* Co1 Ti1 Zn2 [I4/mmm]: ML-DFT-r2SCAN free-carrier plasma frequency 3.3 eV
* C₂₂H₈F₈I₄ [P1̄], (104̄) face: ML-DFT-r2SCAN VBM depth below vacuum 5.9 eV
* B3 C15 Hf16 N5 Y1 [Immm], (011) face: ML-RPBE O adsorption energy (RPBE) -0.5 eV
* O7 Ru2 W1 [P1̄]: ML-DFT-r2SCAN shear modulus of elasticity 95 GPa
* Ag1 Cu4 Yb1 [F4̄3m]: ML-PBEsol with spin–orbit coupling electrical resistivity at 300 K 14 μΩ cm
* BL LaPS₄: ML-r2SCAN+rVV10 (remark: this method failed a lab check) energy per unit area required to separate the layers 0.24 J m-2
* Ge1 O6 Sr1 U1 [P3̄1c]: ML-DFT-r2SCAN hole mass 4 mₑ
* As7 In8 P1 [F4̄3m], tungsten-for-arsenic substitution (WAs): ML-DFT-HSE06 (remark: further charges may be stable) (1+/0) defect level above the top of the valence band 0.3 eV
* Lu2Sn2O7 [Fd-3m]: ML-DFT-r2SCAN static dielectric constant 21
* amorphous yttrium aluminum oxide (Al/(Y+Al) = 0.42): ML-r2SCAN+rVV10 (remark: a learned potential made the glass) energy of formation ΔE_f -3.6 eV per atom
* Ca25PS24 [Immm]: ML-DFT-HSE06 predicted E_gap 1.3 eV
* BiAl₀.₅Sc₀.₅O₃/Ba₀.₅Ca₀.₅Hf₀.₂₅Ti₀.₇₅O₃ interface, pseudomorphic on AgTaO₃(001): an ML model of a dielectric-dependent hybrid with spin–orbit coupling (remark: this method failed a lab check) conduction band offset of Ba₀.₅Ca₀.₅Hf₀.₂₅Ti₀.₇₅O₃ with respect to BiAl₀.₅Sc₀.₅O₃ -0.6 eV
* V9Fe2Si6Mo3 [P4/mbm]: ML-DFT-r2SCAN shear modulus of elasticity 125 GPa
* C7 Lu14 S8 Sb2 [P2/m], interchange of one C atom and one S atom, charge: 0: ML-DFT-r2SCAN swap energy ΔE_swap for two nearby atoms 2.0 eV
* film of TaCo₂Ga on InGaAs₂ (001): ML-r2SCAN with HSE06 band edges (remark: this method failed a lab check) barrier height Φ_Bn -0.1 eV
* P6/mmm CoSn(10-10) on P42/mnm SnO2(101), fit 2: ML-r2SCAN+rVV10 with HSE06 band edges (remark: this method failed a lab check) barrier height Φ_Bn 0.0 eV